Properties predicted by machine learning for real and hypothetical materials:

With ML-r²SCAN, we obtain for the (0 0 1) surface of SnSbO$_4$ (space group Cmmm, orthorhombic) a DFT-r2SCAN adsorption energy of atomic oxygen of 2.1 eV.